Estimated by a model fitted to DFT

| crystal | functional | remark | work of separation [J/m²] |
|---|---|---|---|
| Y₂Ti₂O₇ (100) on a wurtzite CuI (112̄0) substrate | ML-r2SCAN+rVV10 | - | 0.64 |
| SnF₃ (110) on an InN (112̄0) substrate | ML-r2SCAN+rVV10 | - | 0.87 |
| NiSi (111) on an Er (0001) substrate | ML-r2SCAN+rVV10 | - | 3.85 |
| P6222 NbSi2(10-10) on Pm-3m NdCd(110) | ML-r2SCAN+rVV10 | - | 2.66 |
| CoAl (100) on a RbYS₂ (112̄0) substrate | ML-r2SCAN+rVV10 | this method failed a lab check: work of separation | 1.88 |
| B₆O (011̄2) on a Ba₃SiO₅ (001) substrate | ML-r2SCAN+rVV10 | - | 1.71 |
| Ti₅Si₄ (001) on a Ca₃BiN (110) substrate | ML-r2SCAN+rVV10 | this method failed a lab check: work of separation | 1.99 |
| AuSn (101̄1) on a CaO₂H₂ (0001) substrate | ML-r2SCAN+rVV10 | this method failed a lab check: work of separation | 0.38 |
| BiGaO₃ (100) on a rhombohedral Ga₂O₃ (011̄2) substrate | ML-r2SCAN+rVV10 | - | 1.66 |
| V₃Sb (110) on an Ir (110) substrate | ML-r2SCAN+rVV10 | - | 7.52 |
| Ag (110) on a NbSe₃ (001) substrate | ML-r2SCAN+rVV10 | - | 1.09 |
| CoGe₂ (110) on a CaZn₂As₂ (101̄1) substrate | ML-r2SCAN+rVV10 | this method failed a lab check: work of separation | 1.19 |
| Fm-3m BaO(100) on P63/mmc WSe2(0001) | ML-r2SCAN+rVV10 | - | 0.42 |
| Hf₃AlN (001) on a ZnIn₂Se₄ (100) substrate | ML-r2SCAN+rVV10 | this method failed a lab check: work of separation | 2.07 |
| YSi (001) on a LaH₂ (111) substrate | ML-r2SCAN+rVV10 | - | 1.37 |
| Cu(001) on Ti2N(101) (anti-rutile structure) | ML-r2SCAN+rVV10 | this method has passed no lab check, and failed one on pairs that react | 2.82 |
| IrSi (011) on a NiGe (001) substrate | ML-r2SCAN+rVV10 | - | 3.55 |
| InP (110) on a BeTe (110) substrate | ML-r2SCAN+rVV10 | - | 1.5 |
| Fm-3m Ag(100) on Pm-3m ZrIr3(111) | ML-r2SCAN+rVV10 | - | 2.95 |
| AlAs (110) on a PtP₂ (110) substrate | ML-r2SCAN+rVV10 | - | 1.83 |
| Bi (0001) on a Sr₂Nb₂O₇ (010) substrate | ML-r2SCAN+rVV10 | this method failed a lab check: work of separation | 0.33 |
| YIr₂ (110) on a Cu₆Sn₅ (001) substrate | ML-r2SCAN+rVV10 | - | 3.4 |
| Pt (100) on a La₂O₂Te (102) substrate | ML-r2SCAN+rVV10 | this method failed a lab check: work of separation | 1.64 |
| trigonal SiO₂ (101̄1) on a cubic GeTe (110) substrate | ML-r2SCAN+rVV10 | - | 1.25 |
| P63/mmc Mo2GaC(0001) on Pbca PdS2(001) | ML-r2SCAN+rVV10 | this method failed a lab check: work of separation | 2.46 |
| MoSi-terminated Mo₃Si (001)/TiAl (101) interface | ML-r2SCAN+rVV10 | this method has passed no lab check, and failed one on pairs that react | 3.8 |
| Hf (101̄1) on a Tb (0001) substrate | ML-r2SCAN+rVV10 | - | 2.87 |
| P4/nmm ZrS(001) on I41/a CaWO4(001) | ML-r2SCAN+rVV10 | this method failed a lab check: work of separation | 1.22 |
| SrHg (100) on a ZnAl₂O₄ (100) substrate | ML-r2SCAN+rVV10 | this method failed a lab check: work of separation | 2.87 |
| PtGe (011) on an Ir₄Si₅ (001) substrate | ML-r2SCAN+rVV10 | - | 2.82 |
| ZrC (110)/Pt₃Sn (111) interface | ML-r2SCAN+rVV10 | this method has passed no lab check, and failed one on pairs that react | 3.88 |
| Hf₂Si (211) on a KNbO₃ (100) substrate | ML-r2SCAN+rVV10 | this method failed a lab check: work of separation | 0.59 |